compound; space group; functional; predicted VBM–CBM gap [eV]
Ba2VGaO5; Aem2; ML-HSE06; 2.65
monoclinic SiC₆La₂H₁₈Cl₄; P2₁/c; ML-DD-r2SCANH; 7.71